# Values estimated by a neural network for materials that may not exist

[ML-r²SCAN] tetragonal Ce1 Ir2 Sc1(110) surface (P4/mmm): specific surface energy = 1.21 J m⁻²
[ML-r²SCAN] orthorhombic S3 Tm4(021) surface (Cmmm): specific surface energy = 0.95 J m⁻²